Surrogate-model predictions

orthorhombic SrNbO3(010) on top of hexagonal Tb(10-10)
functional: ML-estimated r²SCAN+rVV10
work of separation: 2.85 J/m²

hexagonal AuSn(10-11) on top of hexagonal Cd(0001)
functional: ML-estimated r²SCAN+rVV10
work of separation: 1.31 J/m²

I4/mcm W2B(001) on Fm-3m CeO2(110)
functional: ML-estimated r²SCAN+rVV10
remark: this method failed a lab check: work of separation
work of separation: 2.73 J/m²

fluorite-type PtIn2(111) on top of cubic TiC(100)
functional: ML-estimated r²SCAN+rVV10
work of separation: 1.32 J/m²

Cmcm ScGe2(010) on Fm-3m Rh(100)
functional: ML-estimated r²SCAN+rVV10
work of separation: 4.98 J/m²

tetragonal PdHg(110) on top of monoclinic Ba2Bi2O5(10-1)
functional: ML-estimated r²SCAN+rVV10
remark: this method failed a lab check: work of separation
work of separation: 0.64 J/m²

cubic NbC(100) on top of hexagonal Ru(10-10)
functional: ML-estimated r²SCAN+rVV10
work of separation: 3.54 J/m²

Sr(111) on top of rock salt-structured HfN(110)
functional: ML-estimated r²SCAN+rVV10
remark: this method has passed no lab check, and failed one on pairs that react
work of separation: 2.15 J/m²

Fm-3m HfN(100) on I41md TaAs(103)
functional: ML-estimated r²SCAN+rVV10
work of separation: 2.14 J/m²

tetragonal SrS2(112) on top of orthorhombic Sn2S3(001)
functional: ML-estimated r²SCAN+rVV10
work of separation: 0.41 J/m²

cubic MgAg(100) on top of cubic PrN(100)
functional: ML-estimated r²SCAN+rVV10
remark: this method failed a lab check: work of separation
work of separation: 1.12 J/m²

fluorite-type PtIn2(110) on top of cubic LaZn(110)
functional: ML-estimated r²SCAN+rVV10
work of separation: 2.14 J/m²

hexagonal WC(10-10) on top of antiperovskite Ti3AlC(110)
functional: ML-estimated r²SCAN+rVV10
work of separation: 5.35 J/m²

monoclinic Nb2Se3(10-1) on top of rhombohedral AlF3(10-14)
functional: ML-estimated r²SCAN+rVV10
remark: this method failed a lab check: work of separation
work of separation: 0.33 J/m²

Bi(0001) on top of SiO2(111) (α-cristobalite type)
functional: ML-estimated r²SCAN+rVV10
remark: this method failed a lab check: a work of adhesion's change between two substrates
work of separation: 0.3 J/m²

trigonal CaI2(0001) on top of rhombohedral YOF(0001)
functional: ML-estimated r²SCAN+rVV10
work of separation: 0.2 J/m²